Estimates, from a fitted model

Columns: ML-estimated band gap energy [eV]; ML-estimated characteristic Debye temperature [K]; ML-estimated mean atomic volume [Å³]; ML-estimated shear modulus [gigapascals]; ML-estimated formation energy [eV/atom]
Sr₆In₃₂S₂₁: 1.12 210 26 20 -0.77
Ag4Hf3Se14: 1.08 186 23 19 -0.70
Tl₄Pb₀.₂Ba₀.₈Se₃: 0.92 132 30 15 -0.73
SCu₂O: 1.34 260 14.1 21 -0.46
LiSb₃Mg₀.₂Pb₀.₈S₆: 1.52 213 24 16 -0.52
Pb₀.₆Mn₀.₄MoO₄: 2.51 275 14.2 27 -1.89
Y₃ReS₈: 1.20 297 21 34 -1.64
Co₀.₀₈Ga₁.₉₂O₃: 4.33 561 10.5 80 -2.21
CsCaAsS₄: 2.79 197 28 10 -1.16
CeHo₃Te₆: 0.63 193 32 25 -1.60
Cu₁.₅Cd₀.₅BiVO₆: 1.86 323 13.1 32 -1.58
BaGeC₂N₄: 3.99 314 15.9 25 -0.38
Cs2Se: 3.26 114 44 5.8 -1.32
SrMg2InN3: 2.03 460 14.5 64 -0.71
CuBiTe₀.₉₅S₀.₀₅O: 0.39 193 19.5 22 -0.63
K0.8Rb0.2AsF6: 7.55 175 14.7 6.1 -2.62